ML estimates for real and hypothetical materials (not first-principles results)

At the ML-DFT (r2SCAN) level, V2Fe3Al4 (P1) shows a ferromagnetic stabilization energy relative to the lowest competing magnetic order of -38 meV per magnetic atom.
According to ML-DFT (r2SCAN), Ag2GeTeO6 (R3) has a stabilisation energy of the electron polaron of 62 meV.
At the ML-r²SCAN+U level, Fe13Ag4Te2O28 (I-4m2) shows an electronic density of states at the Fermi level N(E_F) of 0.13 per eV per atom.
According to ML-r²SCAN+U, Co6O5F7 (P1) has a ΔE to next CB (same spin) of 0.1 eV.